{"formula": "HfS2", "sg": "P-3m1", "case": "F on S's site, in the growth that favours it most", "xc": "ML-r2SCAN+rVV10 with HSE06 band edges", "remark": "further charges may be stable", "formation energy with Fermi level in mid gap [eV]": 0.22}
{"formula": "scandium orthoarsenate", "sg": "I41/amd, No. 141", "case": "Cl dopant on an O site, in the growth regime where the defect forms most readily", "xc": "ML-r2SCAN with HSE06 band edges", "remark": "further charges may be stable", "formation energy with Fermi level in mid gap [eV]": 2.68}